InCrNb6 (space group I4/mmm) by ML-DFT-r2SCAN => second-order elastic constant C12 123 GPa